A fitted model's guesses for materials that may not exist (not simulated directly):

At the ML-DFT-r2SCAN level, Sn in dilute solid solution in body-centered tetragonal indium shows an enthalpy of dissolution of the solute from its elemental form of 0.4 eV. According to ML-r²SCAN with hybrid band edges, AlGaAs2 covered by Ta0.6Al0.4O2.1 (remark: a learned potential made the glass; this method failed a lab check) has a conduction-band edge of the insulator above that of the semiconductor of 0.8 eV. According to ML-r²SCAN with hybrid band edges, amorphous Al1S1.29N0.14 on monolayer WSe2 (remark: a learned potential made the glass; this method failed a lab check) has a conduction-band edge of the insulator above that of the semiconductor of 1.0 eV. According to ML-r²SCAN+rVV10, monolayer BiOBr on Cd(0001) has an unrelaxed W_sep of 0.3 J/m². At the ML-DFT-r2SCAN level, the YPt3/aluminum nitride (10-10) interface shows a specific interface energy γi of 1.6 J/m². At the ML-DFT-r2SCAN level, N6 Ti4 Zr1 (space group Cmcm) shows a bulk modulus K of 264 GPa. At the ML-r²SCAN with HSE06 band edges level, the NbPt2/AlGaAs2(001) interface (remark: this method failed a lab check) shows a ΦBn of 0.9 eV. At the ML-DFT-r2SCAN level, amorphous Hf88Si6P6 (remark: a learned potential made the glass; the modulus is about 15% above a fully relaxed glass's) shows a Young's modulus E of 108 GPa. At the ML-DFT-r2SCAN level, Ni2 Th1 Zr3 (space group Fmm2) shows a predicted Eg of 0.0 eV. According to ML-r²SCAN with HSE06 band edges, Sb vacancy in Si3Ge5B4Sb11 (space group P-1) (in the growth that favours it most) (remark: further charges may be stable) has a formation energy for EF in the middle of the band gap of 2.3 eV. At the ML-DFT-r2SCAN level, Co1 K1 S3 Zr1 (space group P2_1/m) (300 K) shows a κL (isotopically pure) of 2.6 W m⁻¹ K⁻¹. According to ML-DFT-r2SCAN, Ba6 In2 K1 O6 (space group I4/mmm) has a formation energy from the elements of -2.2 eV atom⁻¹. At the ML-DFT-r2SCAN level, Co1 Ir1 Sb6(100) surface (space group Pn-3) (from the bulk band edges) shows an ionisation energy of 4.6 eV. At the ML-DFT-r2SCAN level, V12Rh36B (space group P-31m) shows a bulk modulus K of 276 GPa. At the ML-HSE06 with spin–orbit coupling level, the interface of Cd0.8125Mg0.1875Se0.375Te0.625 with Cd0.5625Hg0.4375Te, pseudomorphic on CdTe(001) (remark: this method failed a lab check) shows a conduction-band edge of the second layer above that of the first layer of -0.4 eV. According to ML-DFT-r2SCAN, amorphous SiO2/HfO2 with an oxide layer of 50% Pb and 50% Mg (remark: a learned potential made the glass; this method failed a lab check; the HfO2 is largely crystalline) has a threshold voltage shift of -0.70 V.